Estimates for ideal, clean interfaces

SrF2 (110) on KBr (110) by ML-predicted r2SCAN+rVV10 -> ideal work of separation 0.4 J m⁻²
NiAl (110)/Sr-terminated SrZrO3 (101) (orthorhombic perovskite structure) by ML-predicted r2SCAN+rVV10 (remark: this method failed a lab check: a work of adhesion's change between two substrates) -> ideal work of separation 1.4 J m⁻²
Pm-3m NiAl(111) on P63/mmc ScTe(10-13) by ML-predicted r2SCAN+rVV10 -> ideal work of separation 2.7 J m⁻²
Ti2O3 (0001) on Au (111) by ML-predicted r2SCAN+rVV10 -> ideal work of separation 2.3 J m⁻²
TiW (100) [bcc (100)] on RuB2 (001) by ML-predicted r2SCAN+rVV10 -> ideal work of separation 4.5 J m⁻²
La (111)/CaWO4 (112) (scheelite structure) by ML-predicted r2SCAN+rVV10 (remark: this method failed a lab check: a work of adhesion's change between two substrates) -> ideal work of separation 1.2 J m⁻²
CoAl (110)/Pd2Si (0001) (Fe2P structure) by ML-predicted r2SCAN+rVV10 (remark: this method has passed no lab check, and failed one on pairs that react) -> ideal work of separation 3.3 J m⁻²
NbC (100) on Zr (10-11) by ML-predicted r2SCAN+rVV10 -> ideal work of separation 3.7 J m⁻²
LaRh (001) on BaO (100) by ML-predicted r2SCAN+rVV10 (remark: this method failed a lab check: work of separation) -> ideal work of separation 0.9 J m⁻²
Ru2B3 (10-10) on Cu (111) by ML-predicted r2SCAN+rVV10 -> ideal work of separation 3.7 J m⁻²
ScPtSb (100) on Cu2HgSiTe4 (001) by ML-predicted r2SCAN+rVV10 -> ideal work of separation 1.3 J m⁻²
Ti3InN (111) on Nd2O2S (0001) by ML-predicted r2SCAN+rVV10 (remark: this method failed a lab check: work of separation) -> ideal work of separation 1.7 J m⁻²
Ta2Si (112) on HfIr3 (111) by ML-predicted r2SCAN+rVV10 -> ideal work of separation 5.1 J m⁻²
Cu3Sn (001) on LaInO3 (100) by ML-predicted r2SCAN+rVV10 (remark: this method failed a lab check: work of separation) -> ideal work of separation 1.2 J m⁻²
MoP (0001) on PdSb2 (100) by ML-predicted r2SCAN+rVV10 -> ideal work of separation 3 J m⁻²
I-42d AgGaSe2(103) on P21/c Ba2TiO4(010) by ML-predicted r2SCAN+rVV10 -> ideal work of separation 0.8 J m⁻²
Y3Ge5 (010) on PtSi (011) by ML-predicted r2SCAN+rVV10 -> ideal work of separation 1.8 J m⁻²
HoTl (100) on Cr5B3 (001) by ML-predicted r2SCAN+rVV10 -> ideal work of separation 4.3 J m⁻²
bcc W (111) on cubic HfO2 (110) by ML-predicted r2SCAN+rVV10 (remark: this method failed a lab check: work of separation) -> ideal work of separation 2 J m⁻²
P63/mmc La(0001) on Pnma Pd3B(010) by ML-predicted r2SCAN+rVV10 -> ideal work of separation 3.4 J m⁻²
TaIr3 (111) on tetragonal YSi2 (001) by ML-predicted r2SCAN+rVV10 -> ideal work of separation 4 J m⁻²
CuAu(101) on Si3N4(10−10) (α-silicon nitride structure) by ML-predicted r2SCAN+rVV10 (remark: this method failed its lab check) -> ideal work of separation 1.9 J m⁻²
Ti2C (110) on Ba2SnO4 (001) by ML-predicted r2SCAN+rVV10 (remark: this method failed a lab check: work of separation) -> ideal work of separation 1.8 J m⁻²
TaN (10-11) [P-62m] on PrScO3 (100) by ML-predicted r2SCAN+rVV10 (remark: this method failed a lab check: work of separation) -> ideal work of separation 2.1 J m⁻²